Surrogate-model predictions

We ran surrogate r2SCAN+rVV10 on CuAu(101) on LiCl(110) (rock salt structure) (remark: this method failed a lab check: a work of adhesion's change between two substrates) and found that its W_sep is 0.49 J/m2.
When P-3m1 Ti2O(10-10) on Pm-3m TbZn(110) is calculated with surrogate r2SCAN+rVV10, the W_sep is 3.18 J/m2.
We ran surrogate r2SCAN+rVV10 on P4/nmm lead chlorofluoride (001) on a F-43m indium phosphide (110) substrate and found that its W_sep is 0.41 J/m2.
When Fm-3m copper(100) on an I-42d silver gallium selenide (101) substrate is calculated with surrogate r2SCAN+rVV10 (remark: this method failed a lab check: work of separation), the W_sep is 1.49 J/m2.
When P213 PdGa(100) on I4/m Hf5Te4(100) is calculated with surrogate r2SCAN+rVV10, the W_sep is 0.98 J/m2.
We ran surrogate r2SCAN+rVV10 on I41/amd Zr9S2(001) on Fm-3m CaSe(100) (remark: this method failed a lab check: work of separation) and found that its W_sep is 1.07 J/m2.
When I4/mmm tungsten disilicide (001) on an I4/mcm pentamolybdenum trisilicide (100) substrate is calculated with surrogate r2SCAN+rVV10, the W_sep is 4.33 J/m2.
We ran surrogate r2SCAN+rVV10 on Im-3m niobium(110) on a Fm-3m diiridium phosphide (110) substrate and found that its W_sep is 4.98 J/m2.
We ran surrogate r2SCAN+rVV10 on Fm-3m Cu(110) on R3m CsGeI3(11-20) (remark: this method failed a lab check: work of separation) and found that its W_sep is 1.06 J/m2.
We ran surrogate r2SCAN+rVV10 on Cmcm hafnium pentatelluride (010) on a C2/c praseodymium niobate (22-1) substrate (remark: this method failed a lab check: work of separation) and found that its W_sep is 0.37 J/m2.
When P4/mmm BaNb4O6(001) on a R-3m calcium cyanamide (01-12) substrate is calculated with surrogate r2SCAN+rVV10 (remark: this method failed a lab check: work of separation), the W_sep is 0.87 J/m2.
When Im-3m molybdenum(100) on a P6/mmm magnesium diboride (10-11) substrate is calculated with surrogate r2SCAN+rVV10, the W_sep is 3.94 J/m2.